Machine-learning estimates, not calculations

When Al on Hf's site next to interstitial Mn in HfO2 (space group Pca21) is calculated with surrogate HSE, the binding energy E_b (positive = bound) for Fermi level at the host's own trapped hole's level is 1.37 eV. We ran estimated HSE on the N–Ba complex (N_{O}–Ba_{Zr}) in monoclinic zirconium oxide and found that its binding energy E_b (positive = bound) for Ba_{Zr}^2- + N_{O}^2+ → (Ba_{Zr}-N_{O})^0 is 1.82 eV. When As on Si's site next to P on Si's site in 3C-SiC (space group F-43m) is calculated with estimated HSE, the binding energy E_b (positive = bound) for As_{Si}^1+ + P_{Si}^1+ → (As_{Si}-P_{Si})^2+ is -0.49 eV. When the Hf–As complex (Hf_{Al}–As_{Al}) in w-aluminium nitride is calculated with surrogate HSE, the binding energy E_b (positive = bound) for As_{Al}^2+ + Hf_{Al}^1+ → (As_{Al}-Hf_{Al})^3+ is -1 eV. We ran surrogate HSE on N on O's site next to Sn on Ga's site in β-Ga2O3 (space group C2/m) and found that its binding energy E_b (positive = bound) for N_{O}^4+ + Sn_{Ga}^1+ → (N_{O}-Sn_{Ga})^5+ is -2.04 eV. When interstitial vanadium adjacent to a substitutional Ga dopant in c-elemental silicon is calculated with ML-predicted HSE, the binding energy E_b (positive = bound) for Ga_{Si}^1- + vanadium_{i}^1+ → (Ga_{Si}-vanadium_{i})^0 is 0.66 eV. When the F–C complex (F_{i}–C_{O}) in anatase titanium(IV) oxide is calculated with surrogate HSE, the binding energy E_b (positive = bound) for C_{O}^1+ + F_{i}^1- → (C_{O}-F_{i})^0 is 0.76 eV. When the Co–Pt complex (Co_{i}–Pt_{Ge}) in diamond-cubic germanium is calculated with estimated HSE, the binding energy E_b (positive = bound) for Pt_{Ge}^0 + Co_{i}^1+ → (Pt_{Ge}-Co_{i})^1+ is 0.53 eV. We ran surrogate HSE on the Zn–Se complex (Zn_{Si}–Se_{O}) in sinoite (disilicon dinitride oxide) and found that its binding energy E_b (positive = bound) for Se_{O}^1+ + Zn_{Si}^1+ → (Se_{O}-Zn_{Si})^2+ is 3.72 eV. When O on S's site next to Zn on W's site in 2H-WS2 (space group P63/mmc) is calculated with surrogate HSE, the binding energy E_b (positive = bound) for p-type limit, E_F = E_v is 0.38 eV. When the P–Fe complex (P_{N}–Fe_{Si}) in β-trisilicon tetranitride is calculated with ML-predicted HSE, the binding energy E_b (positive = bound) for Fe_{Si}^0 + P_{N}^1+ → (Fe_{Si}-P_{N})^1+ is 2.16 eV. We ran ML-predicted HSE on Cl on O's site next to interstitial vanadium (V, which isn't a vacancy) in wurtzite BeO (space group P63mc) and found that its binding energy E_b (positive = bound) for neutral pair from neutral constituents is 3.04 eV.